Estimates for ideal, clean interfaces

compound	theory	work of separation [J/m²]
Fddd TiSi2(111) on Pnma TiB(001)	surrogate r²SCAN+rVV10	3.42
V(111)/VN(100) junction	surrogate r²SCAN+rVV10	3.8